Rough figures, taken from calculations and perturbed at random.

For the complex formed by the H interstitial and Si on the Al site (Hᵢ–Si_{Al}) in α-aluminum oxide (#167), approximate HSE06 gives the charge-state transition level (+2/0) referenced to the VBM as 4.8 eV.
The approximate PBE0 result for the charge-state transition level (+1/0) referenced to the VBM of the complex formed by the F interstitial and Si on the Zr site (Fᵢ–Si_{Zr}) in m-zirconium dioxide (remark: Si_Zr–F_i(+1) can rearrange into a lower defect; the host may rearrange around Si_Zr–F_i(0); Si_Zr–F_i can rearrange into a lower defect; the host may rearrange around Si_Zr–F_i(+1)) is 1.11 eV.
The charge-state transition level (+2/+1) referenced to the VBM for Mn on Ga's site next to interstitial F in wurtzite GaN (P63mc) (remark: Mn_Ga–F_i can rearrange into a lower defect), according to approximate r2SCAN, is about -0.15 eV.
The entry for the complex formed by the Li interstitial and N on the O site (Liᵢ–N_{O}) in monoclinic hafnia (#14) (remark: N_O–Li_i(+6) may not be converged; N_O–Li_i(+5) may not be converged) records the approximate r2SCAN charge-state transition level (+6/+5) referenced to the VBM as 0.44 eV.
